Output of a DFT surrogate for materials that may not exist.

Task: estimate the ML-r2SCAN with hybrid band edges result for a Ga0.6Al0.4O1.5/GaN stack (remark: a learned potential made the glass; this method failed a lab check).
Answer: ΔEc (Ga0.6Al0.4O1.5 relative to GaN) 1.08 eV

Task: estimate the ML-r²SCAN result for GaW on amorphous HfO2 (remark: a learned potential made the glass; this method failed a lab check).
Answer: eWF 3.94 eV

Task: estimate the ML-r2SCAN+rVV10 with HSE06 band edges result for P21212 Pd7Se4(010) on Fm-3m RbBr(100) (remark: this method failed a lab check).
Answer: electron barrier height 2.32 eV

Task: estimate the ML-r²SCAN result for YSc20Zn16Rh3 (P2/m).
Answer: predicted VBM–CBM gap 0.00 eV

Q: What does ML-r2SCAN+rVV10 give for triclinic C23H29O4P (P1)?
A: The CBM effective mass is 9.4 m_0.

Task: estimate the ML-HSE06 + SOC result for Al0.125Ga0.875As/GaAs on GaP(110) (remark: this method failed a lab check).
Answer: barrier height for electrons going from Al0.125Ga0.875As to GaAs 0.01 eV

Task: estimate the ML-r2SCAN+rVV10 with HSE06 band edges result for monolayer WSSe (Se side down) on Al(110) (remark: this method failed a lab check).
Answer: electron barrier height 0.69 eV

Task: estimate the ML-r²SCAN result for (BaO)0.473(La2O3)0.183(SrO)0.343 glass (remark: a learned potential made the glass).
Answer: static dielectric constant 18.2

Q: What does ML-HSE06 give for Te24Se76 glass (remark: a learned potential made the glass)?
A: The predicted band gap excluding tail states is 1.66 eV.

Task: estimate the ML-r2SCAN with HSE06 band edges result for substitutional Nb on the Ti site in orthorhombic BaTi2O5 (Pnma) (remark: further charges may be stable).
Answer: (1+/0) donor level above the valence band 3.92 eV

Task: estimate the ML-r2SCAN+rVV10 result for the (21-31) surface of PF3 (R3m).
Answer: surface energy σ 0.09 J/m²

Q: What does ML-r2SCAN+rVV10 with HSE06 band edges give for a film of NbSe2 (0001) on TaVO5 (100) (remark: this method failed a lab check)?
A: The electron barrier height is 0.40 eV.

Q: What does ML-r2SCAN+rVV10 give for Pd3Sn (100) on top of Fe3Al (100) (remark: this method failed a lab check)?
A: The work of separation (WoS) is 4.32 J/m².

Q: What does ML-r²SCAN give for amorphous C64Al36 oxide (remark: a learned potential made the glass)?
A: The predicted electronic band gap taking tail states into account is 4.34 eV.

Task: estimate the ML-r²SCAN result for a Hf3Ca/ZrO2 stack (remark: a learned potential made the glass; this method failed a lab check).
Answer: eWF 3.56 eV

Task: estimate the ML-HSE06 result for monoclinic NaCaMn2(HPO4)2(PO4) (C2/c).
Answer: predicted VBM–CBM gap 5.30 eV

Q: What does ML-RPBE give for the (114) surface of Pd4Au3Ca (I4/mmm)?
A: The RPBE ΔE_ads(*H) is -0.41 eV.

Task: estimate the ML-LDA result for tetragonal Sr3Al4Ga2Pt9 (P4/nmm).
Answer: K0 134 GPa

Q: What does ML-r²SCAN give for orthorhombic BaSr3Si2 (Pmc2_1) (remark: without LO-TO splitting)?
A: The highest phonon wavenumber at q = 0 (without LO–TO splitting) is 219 cm⁻¹.

Task: estimate the ML-r2SCAN+rVV10 result for bilayer MgBr2 (remark: this method failed a lab check).
Answer: reversible work of separation per unit interface area 0.175 J/m²

Task: estimate the ML-r2SCAN+rVV10 result for the triclinic B18H32MnN2O8As2(-111) surface (P-1) (from the bulk band edges).
Answer: ionization potential (IP) 5.13 eV

Q: What does ML-r²SCAN give for tetragonal Mg3In3P8N13 (I-42d) (temperature: 300)?
A: The average lattice thermal conductivity κL at 300 K without isotope scattering (Boltzmann transport equation, r2SCAN) is 4.8 W/(m·K).

Task: estimate the ML model of a dielectric-dependent hybrid + SOC result for K0.5Ag0.5NbO3/CaHf0.25Ti0.75O3 grown on SrTiO3(001) (remark: this method failed a lab check).
Answer: barrier height for holes going from K0.5Ag0.5NbO3 to CaHf0.25Ti0.75O3 0.65 eV

Task: estimate the ML-HSE06 result for the (01-12) surface of Sc3InSe6 (P3m1) (from the bulk band edges).
Answer: ionization potential (IP) 5.95 eV